These calculated values have been blurred a little, so none is exact

approximate HSE predicts that a complex of substitutional N on the O site and an Al vacancy defect in α-Al2O3 (R-3c) (remark: N_O–v_Al can rearrange into a lower defect) has an ε(-/3-) − E_v of 2.3 eV.
approximate HSE predicts that N on O's site next to Sc on Hf's site in HfO2 (Pca21) has an ε(2+/+) − E_v of 2.74 eV.
approximate HSE gives substitutional N on the O site in hafnon (HfSiO4) an ε(2+/+) − E_v of 1.46 eV.
approximate HSE gives interstitial F in alpha-quartz SiO2 (P3221) (remark: F_i(+1) can rearrange into a lower defect; F_i can rearrange into a lower defect) an ε(+/0) − E_v of 0.72 eV.